We used a machine-learned model to estimate what the named method would give for every value below; these are not calculations or measurements. Some random noise has been added.

Q: What is the ML-estimated HSE06 hybrid DFT binding energy (positive if they attract) (between neutral defects) for a pair made of a substitutional Zr impurity at the B site and an interstitial Ta atom (Zr_B–Ta_i) in zinc-blende BAs? A: 1.8 eV.
For interstitial ruthenium at the interface between Sc₅Si₃ (Mn5Si3 type) and Si (111) (remark: an idealized interface), ML-estimated r2SCAN meta-GGA gives the segregation energy (negative when the best interface site is more stable than a site inside the semiconductor) as -2.6 eV.
The complex binding energy for neutral pair from neutral constituents (positive means attraction) for a defect pair of a ruthenium atom occupying a gallium lattice site and a rhenium atom occupying a gallium lattice site in gallium arsenide (GaAs), according to ML-estimated HSE06 hybrid DFT, is 0.20 eV.
Question: For Cr_i-O_i in zinc-blende SiGe (an ordered alloy), what is the binding energy of the complex for neutral pair from neutral constituents (positive means attraction) in ML-estimated HSE06 hybrid DFT? Answer: 0.3 eV.
The entry for the Sn (100)/TaN (10-11) (ε-TaN structure) interface with 0.75 ML of carbon (remark: this method has passed no lab check, and failed one on pairs that react) records the ML-estimated r2SCAN+rVV10 impurity-modified work of separation as about 0.5 J/m2.
ML-estimated HSE06 hybrid DFT | the Li–Ru complex (Li_Ge–Ru_Ge) in Ge (germanium) | pairing energy (neutral defects, positive = bound) | 1.27 eV
Evaluating the binding energy of the complex for neutral defects (isolated defects minus complex) for the complex formed by a Br-for-Si substitution and Zn in an interstitial position in zinc-blende Si0.5Ge0.5 (F-43m, No. 216, ordered alloy) with ML-estimated HSE06 hybrid DFT gives 2.6 eV.
Result for Li on Si's site next to interstitial Ta in zinc-blende SiGe (F-43m, an ordered alloy), ML-estimated HSE06 hybrid DFT level, E_b (positive means attraction) for neutral defects: about 2.3 eV.
ML-estimated r2SCAN meta-GGA puts the minimum segregation energy (interface minus semiconductor interior, at the most favourable site) for Ni on Si (001) with a single selenium atom replacing Si at the interface (remark: an idealized interface) at -2.17 eV.
Checked the ML-estimated HSE06 hybrid DFT association energy (> 0 is attractive) for neutral pair from neutral constituents for the Ru$_{\mathrm{La}}$–Nb$_{\mathrm{i}}$ pair in rhombohedral AlLaO$_{3}$ (#167) and got 8.1 eV.
With the ML-estimated HSE06 hybrid DFT functional, the trapping energy (energy released when the neutral cluster binds one more neutral interstitial) for an interstitial copper atom held at a dopant-vacancy complex of composition NV in diamond-cubic Ge works out to about 3.4 eV.
For the (Ru_Ge + P_Ge) complex in diamond-cubic germanium, the pair binding energy (isolated defects minus complex) for neutral pair from neutral constituents at the ML-estimated HSE06 hybrid DFT level of theory is 1.4 eV.
For reference, the ML-estimated HSE06 hybrid DFT E_bind (isolated defects minus complex) for neutral defects for Zn on Ti's site next to interstitial Au in tetragonal SrTiO3 (I4/mcm) is 1.4 eV.
Our ML-estimated HSE06 hybrid DFT estimate of the binding energy E_b (positive if bound) for neutral pair from neutral constituents for a nearest-neighbor Ga_Zn–Cᵢ pair in zincblende ZnS (F-43m, No. 216) is 2.30 eV.
For the W (110)/TaN (110) (rock salt structure) junction incorporating 1.2e15 fluorine atoms per square centimetre (remark: not checked against measurements), ML-estimated r2SCAN meta-GGA gives the relaxed work of separation (cost per unit area of detaching the film, with the impurity on the more favourable face) as 0.17 J/m2.
